- VCrAlC [P-6m2], (10-11) surface: ML-r2SCAN work function Φ 4.2 eV
- amorphous Mg0.6B0.4O1.9 on GaN: ML-r2SCAN with hybrid band edges (remark: a learned potential made the glass; this method failed a lab check) conduction-edge offset (Mg0.6B0.4O1.9 relative to GaN) 3.1 eV
- BaMn3S4 [Pma2, no. 28]: ML-HSE06 predicted E_gap 3.0 eV
- HgCd2SeS2 [Imm2, no. 44], S(Se) center, under the most favorable growth conditions for the defect: ML-r2SCAN+rVV10 with HSE06 band edges (remark: further charges may be stable) midgap formation energy 0.0 eV
- Rb4V2O7 [C2/m, no. 12]: ML-r2SCAN+U heat of formation -2.4 eV atom⁻¹
- junction between La0.5Y0.5ScO3 and LaScO3, (001) orientation, at the in-plane lattice constant of K0.5Ag0.5TaO3: an ML model of a dielectric-dependent hybrid + SOC (remark: this method failed a lab check) conduction band step from La0.5Y0.5ScO3 to LaScO3 -0.1 eV
- film of V3Pd on 4H-SiC(0001): ML-r2SCAN with HSE06 band edges (remark: this method failed a lab check) n-type Schottky barrier 1.0 eV
- Cd(10-10)/single-layer ZrNCl contact: ML-r2SCAN+rVV10 with HSE06 band edges (remark: this method failed a lab check) n-type Schottky barrier 0.2 eV